ML estimates (not calculations):

calcium niobium nitride Ca6NbN (space group C2/m, monoclinic) / ML-r²SCAN+rVV10 / rms Fermi velocity 2.82 ×10⁵ m/s
Eu-Ag compound EuAg (space group Pnma, orthorhombic) / ML-DFT (r2SCAN) / rms Fermi velocity 4.08 ×10⁵ m/s